Machine-learning estimates, not calculations

* Ba(110) on Al-ended Nb2AlC(0001) (211 MAX structure): ML-predicted r²SCAN+rVV10 (remark: this method has passed no lab check, and failed one on pairs that react) ideal work of separation (W_sep) 1.79 J/m^2
* TiSb₂(101) on ZrGe(010): ML-predicted r²SCAN+rVV10 separation work 2.03 J/m^2
* Im-3m Fe(110) on Pnma CaSnO3(010): ML-predicted r²SCAN+rVV10 (remark: this method failed a lab check: work of separation) separation work 2.65 J/m^2
* Fe₄N(100) on CuPN₂(110): ML-predicted r²SCAN+rVV10 (remark: this method failed a lab check: work of separation) separation work 3.28 J/m^2
* Al(100) on hexagonal CdSe(10-10): ML-predicted r²SCAN+rVV10 (remark: this method failed a lab check: work of separation) separation work 0.68 J/m^2
* NbAu₂(10-10) on Pd(111): ML-predicted r²SCAN+rVV10 separation work 5.14 J/m^2
* monoclinic ZrO₂(11-1) on InTaO₄(010): ML-predicted r²SCAN+rVV10 separation work 1.04 J/m^2
* K(110) on Cu₂GeTe₃(101): ML-predicted r²SCAN+rVV10 separation work 0.91 J/m^2